Compound & Symmetry & Case & Functional & Remark & Result \\
\hline
CsCuF3 & #4 & - & ML-HSE & - & electronic part of the relative permittivity (ε_el) 2.37 \\
Y2Fe4O9 & Pbam & (100) surface & ML-r²SCAN & - & E_vac − E_VBM 4.68 eV \\
TaIr/β-Ga2O3 (001) stack & - & - & ML-r2SCAN with HSE06 band edges & this method failed a lab check & electron barrier height 0.09 eV \\
Ga2ZrAl & #224 & - & ML-r²SCAN & - & predicted electronic band gap 0.00 eV \\
La3Hf4N3 & #146 & - & ML-r²SCAN & - & plasma energy 1.98 eV \\
RbKLi2Se2 & P4mm & (100) surface & ML-r2SCAN+rVV10 & - & E_vac − E_VBM 3.91 eV \\
Te4As4O11S & Immm & - & ML-r2SCAN+D4 & - & predicted electronic band gap 1.43 eV \\
silicon tantalum yttrium oxynitride glass (Si0.68Ta0.22Y0.1O1.88N0.12) & - & - & ML-r²SCAN & a learned potential made the glass & ΔE_f -2.86 eV/atom \\
Na6CaY2Cd3S10 & Fd-3m & (111) surface, from the bulk band edges & ML-r²SCAN & - & E_vac − E_VBM 4.38 eV \\
MnWO3(110) surface & #15 & - & ML-r²SCAN & - & E_vac − E_VBM 4.46 eV \\
ordered Cs0.4Rb0.6Cl & #215 & - & ML-r²SCAN & - & predicted electronic band gap 5.40 eV \\
RhPb2 on InAs(001) & - & - & ML-r²SCAN & - & interfacial energy γ 0.52 J/m2 \\
Ge0.38Te0.35Sb0.27 glass & - & - & ML-r2SCAN+rVV10 & a learned potential made the glass & dens. 5.70 g/cc \\
MgSnAsP & #24 & Eu_Mg, under the most favorable growth conditions for the defect & ML-r2SCAN+rVV10 with HSE06 band edges & further charges may be stable & midgap formation energy 1.70 eV \\
junction between Al0.875Ga0.125As and Zn0.25Mg0.75S on Al0.5625Ga0.4375As(001) & - & - & ML-HSE06 + SOC & this method failed a lab check & valence band offset of Al0.875Ga0.125As with respect to Zn0.25Mg0.75S 1.96 eV \\
Ac2O2S & #164 & - & ML-r²SCAN & without LO-TO splitting & top zone-centre optical mode 385 cm-1 \\
TaNi2 on ZnO(10-10) & - & - & ML-r2SCAN with HSE06 band edges & this method failed a lab check & electron barrier height -0.16 eV \\
RuAg7(211) surface & #225 & - & ML-RPBE & - & RPBE adsorption energy of OH 0.01 eV \\
BaAg6Sb2 & P4/mmm & - & ML-r²SCAN & - & predicted electronic band gap 0.00 eV \\
junction between La0.5Bi0.5Sc0.25Lu0.75O3 and Ba0.5Ca0.5Zr0.25Hf0.75O3 on NdGaO3(001) & - & - & an ML model of a dielectric-dependent hybrid + SOC & this method failed a lab check & conduction band offset of Ba0.5Ca0.5Zr0.25Hf0.75O3 with respect to La0.5Bi0.5Sc0.25Lu0.75O3 0.53 eV \\
Sr (111) coating on fluorite-structured CdF2 (111) & - & - & ML-r2SCAN+rVV10 & this method failed a lab check & work of separation 2.02 J/m2 \\
Si0.48Al0.37Ti0.08Ba0.07O1.75 glass & - & - & ML-r2SCAN+rVV10 & a learned potential made the glass & energy of formation -3.10 eV/atom \\
Y2Ni2O5(011) surface & #14 & - & ML-r2SCAN+U & - & E_vac − E_VBM 5.04 eV \\
amorphous Hf0.8Nb0.2O1.8N0.2 on Si & - & - & ML-r2SCAN with hybrid band edges & a learned potential made the glass; this method failed a lab check & conduction band offset (CBO, Hf0.8Nb0.2O1.8N0.2 relative to Si) 0.70 eV \\